Predictions of a model fitted to DFT for real and hypothetical materials

| Formula | Space group | Case | Functional | Remark | Result |
|---|---|---|---|---|---|
| Zr3Al15Cu5Si3Ru18 | P1 | (1-10) surface | ML-r²SCAN | - | surface energy 2.22 J/m² |
| crystalline Mo3TiN4 on top of ZrO2, with 7 interfacial O atoms per nm² | - | - | ML-r²SCAN | a learned potential made the glass; this method failed a lab check | effective work function 5.30 eV |
| trigonal B6RuTc2Ti3(11-20) surface | P3 | - | ML-r²SCAN | - | surface energy 3.01 J/m² |
| Ir(111)/B-terminated ReB2(0001) (rhenium diboride structure) interface | - | - | ML-r2SCAN+rVV10 | this method failed a lab check | work of separation 3.54 J/m² |
| triclinic AgGaS5Zn3 | P1 | lithium replacing gallium | an ML model of the study of a defect (r2SCAN, against HSE06's band edges) | further charges may be stable | defect's formation energy in mid-gap, under the growth that favours it 0.77 eV |
| R3m NiS(02-21) on Pn-3m Ag2O(100) | - | - | ML-r2SCAN+rVV10 with HSE06 band edges | this method failed a lab check | electron barrier 0.24 eV |
| SrTl(110) (Pm-3m) grown on HfZrO4(001) (P-1) [baddeleyite (001)] | - | - | ML-r2SCAN+rVV10 | this method failed a lab check | work of separation 1.34 J/m² |
| orthorhombic FrGdSe3Zn(130) surface | Cmcm | - | ML-r2SCAN+rVV10 | - | ionization potential 4.87 eV |